Surrogate-model predictions

P63/mmc InGaO3(0001) on Pnnm FeSe2(001) was studied in ML-predicted r2SCAN+rVV10, where its W_sep equals 1.2 J m-2. Within ML-predicted r2SCAN+rVV10, FeNi3 (111) on a CaSe (100) substrate (remark: this method failed a lab check: work of separation) is found to have a W_sep of 1.23 J m-2. Within ML-predicted r2SCAN+rVV10, Mo5Si3 (100) on a Bi12GeO20 (100) substrate (remark: this method failed a lab check: work of separation) is found to have a W_sep of 1.56 J m-2. Within ML-predicted r2SCAN+rVV10, ThNi2 (10-10) on a NbTe2 (20-1) substrate is found to have a W_sep of 2 J m-2. Ni3Si (110) on a PtTe2 (0001) substrate was studied in ML-predicted r2SCAN+rVV10, where its W_sep equals 2.2 J m-2. Within ML-predicted r2SCAN+rVV10, Fm-3m PtSn2(111) on Fm-3m Co2FeAl(110) is found to have a W_sep of 2.19 J m-2. Fd-3m Ge(111) on Fm-3m LiCl(100) was studied in ML-predicted r2SCAN+rVV10, where its W_sep equals 0.32 J m-2. Within ML-predicted r2SCAN+rVV10, NbSb2 (10-1) on a W5Si3 (110) substrate is found to have a W_sep of 2.03 J m-2. Within ML-predicted r2SCAN+rVV10, hexagonal C (0001) on a ZnSe2 (110) substrate (remark: this method failed a lab check: work of separation) is found to have a W_sep of 0.25 J m-2. ScTaO4 (110) on a Na2S5 (001) substrate was studied in ML-predicted r2SCAN+rVV10, where its W_sep equals 0.61 J m-2. Ni3Si (110) on an AlSb (110) substrate was studied in ML-predicted r2SCAN+rVV10 (remark: this method failed a lab check: work of separation), where its W_sep equals 3.07 J m-2. hexagonal C (0001) on a MgTiO3 (0001) substrate was studied in ML-predicted r2SCAN+rVV10 (remark: this method failed a lab check: work of separation), where its W_sep equals 0.38 J m-2. B-terminated aluminium diboride-structured TiB2 (0001) covered by Ta (110) was studied in ML-predicted r2SCAN+rVV10 (remark: this method has passed no lab check, and failed one on pairs that react), where its W_sep equals 7.42 J m-2. P6/mmm FeSn(0001) on Im-3m Mo(110) was studied in ML-predicted r2SCAN+rVV10, where its W_sep equals 4.54 J m-2. Fe3O4 (110) on an orthorhombic BaTiO3 (010) substrate was studied in ML-predicted r2SCAN+rVV10 (remark: this method failed a lab check: work of separation), where its W_sep equals 2.38 J m-2. Within ML-predicted r2SCAN+rVV10, Fddd TiSi2(010) on Im-3m Li(110) is found to have a W_sep of 1.81 J m-2. MnP-structured PtSi (011) covered by Ag (001) was studied in ML-predicted r2SCAN+rVV10 (remark: this method has passed no lab check, and failed one on pairs that react), where its W_sep equals 2.17 J m-2. Within ML-predicted r2SCAN+rVV10, Ta2Te3 (20-1) on a Co2MnSn (111) substrate is found to have a W_sep of 1.57 J m-2. Within ML-predicted r2SCAN+rVV10, HfGe2 (021) on a ZnTe (110) substrate (remark: this method failed a lab check: work of separation) is found to have a W_sep of 0.49 J m-2. Os (10-11) on a Ta2B (211) substrate was studied in ML-predicted r2SCAN+rVV10, where its W_sep equals 6.22 J m-2. Cu3PSe4 (010) on a MgGeO3 (11-1) substrate was studied in ML-predicted r2SCAN+rVV10, where its W_sep equals 0.71 J m-2. Within ML-predicted r2SCAN+rVV10, P63/mmc Lu(0001) on Pm-3n W(100) is found to have a W_sep of 4.26 J m-2. Ba2Nb5O9 (001) on a Ti5Si4 (001) substrate was studied in ML-predicted r2SCAN+rVV10, where its W_sep equals 2.07 J m-2. Within ML-predicted r2SCAN+rVV10, Mg (10-10) on a LiF (100) substrate (remark: this method failed a lab check: work of separation) is found to have a W_sep of 0.36 J m-2. Within ML-predicted r2SCAN+rVV10, R-3m Cs2O(0001) on P-421m AgYTe2(101) is found to have a W_sep of 0.33 J m-2. Within ML-predicted r2SCAN+rVV10, Al (110) on a FeB (210) substrate is found to have a W_sep of 2.42 J m-2. Within ML-predicted r2SCAN+rVV10, YPd3 (100) on a ZrC (100) substrate is found to have a W_sep of 2.8 J m-2. PdCu3 (110) on a Mo3Ge (100) substrate was studied in ML-predicted r2SCAN+rVV10, where its W_sep equals 4.13 J m-2. Within ML-predicted r2SCAN+rVV10, TbZn (110) on a Cr3C (010) substrate is found to have a W_sep of 3.83 J m-2. Within ML-predicted r2SCAN+rVV10, GeS (100) on a CaCd2Sb2 (10-11) substrate is found to have a W_sep of 0.46 J m-2. Within ML-predicted r2SCAN+rVV10, P63/mmc Tm(0001) on I4/mmm Cs2HgO2(110) (remark: this method failed a lab check: work of separation) is found to have a W_sep of 2.62 J m-2. Within ML-predicted r2SCAN+rVV10, MnAl (001) on a LaCd (111) substrate is found to have a W_sep of 2.35 J m-2.